1. Ba3Sr12Mg [P4/mmm]: ML-r2SCAN meta-GGA Drude plasma energy ħΩ_p 1.7 eV
2. In2 Pd4 Sn1 Sr3 [P3m1]: ML-r2SCAN meta-GGA Drude plasma energy ħΩ_p 4.1 eV
3. LuTa2Te8Mo2Pb2 [I4mm]: ML-r2SCAN meta-GGA Drude plasma energy ħΩ_p 1.8 eV
4. La5 Ni1 Zn2 [Pbam]: ML-r2SCAN meta-GGA Drude plasma energy ħΩ_p 2.2 eV
5. Fe3 Pd3 Pt6 Rh3 Ta5 [P-62m]: ML-r2SCAN meta-GGA Drude plasma energy ħΩ_p 2.3 eV
6. Au1 Hf1 Mg1 Ru1 [Pmmm]: ML-r2SCAN meta-GGA Drude plasma energy ħΩ_p 5.1 eV
7. Gd1 Rh1 Zn1 [Immm]: ML-r2SCAN meta-GGA Drude plasma energy ħΩ_p 3.9 eV
8. In1 Mg2 Zn3 [C2/c]: ML-r2SCAN meta-GGA Drude plasma energy ħΩ_p 6.7 eV
9. Be2 Cu8 Ge15 In3 Pt9 [Imm2]: ML-r2SCAN meta-GGA Drude plasma energy ħΩ_p 3.6 eV
10. Ca2 Y1 Zn3 [P3m1]: ML-r2SCAN meta-GGA Drude plasma energy ħΩ_p 3.6 eV
11. Ga15 Hf6 Pt3 Rh20 [P4/mmm]: ML-r2SCAN meta-GGA Drude plasma energy ħΩ_p 3.2 eV
12. Al6 Cu15 Mg1 Ni2 [R3]: ML-r2SCAN meta-GGA Drude plasma energy ħΩ_p 5.1 eV
13. Hf3 N1 Zn1 [Cmcm]: ML-r²SCAN+rVV10 Drude plasma energy ħΩ_p 3.8 eV
14. Au1 Ba1 P1 Rh1 [P4/nmm]: ML-r2SCAN meta-GGA Drude plasma energy ħΩ_p 4.0 eV
15. BaLa10MnAs12 [Cmmm]: ML-r2SCAN meta-GGA Drude plasma energy ħΩ_p 1.3 eV
16. Cl10 Cu3 Rb4 [I4/mmm]: ML-r²SCAN+rVV10 Drude plasma energy ħΩ_p 1.9 eV
17. Fe3Ni3Ga2 [Pmmm]: ML-r2SCAN meta-GGA Drude plasma energy ħΩ_p 4.3 eV
18. Rh2 Sb1 Y3 [P4/mmm]: ML-r2SCAN meta-GGA Drude plasma energy ħΩ_p 4.2 eV
19. Cu1 Pd9 Sn2 [P4/mmm]: ML-r2SCAN meta-GGA Drude plasma energy ħΩ_p 3.8 eV
20. Ge2 In2 N3 Sr4 [Cmcm]: ML-r²SCAN, from the Fermi surface direction-averaged plasma frequency 2.4 eV
21. Sr2Ni5Ge4 [Fmmm]: ML-r2SCAN meta-GGA Drude plasma energy ħΩ_p 3.6 eV
22. ErFe2Co3 [P6/mmm]: ML-r2SCAN meta-GGA Drude plasma energy ħΩ_p 4.4 eV
23. ZrCrSr5 [P4/mmm]: ML-r2SCAN meta-GGA Drude plasma energy ħΩ_p 1.9 eV
24. Y4ZrAg4Ir7Pd2 [R-3m]: ML-r2SCAN meta-GGA Drude plasma energy ħΩ_p 3.0 eV